Approximate values from a learned model for materials that may not exist:

We ran ML-r2SCAN meta-GGA on Li4CrO2 (R-3m) and found that its ρ_calc is 2.65 g/cm³.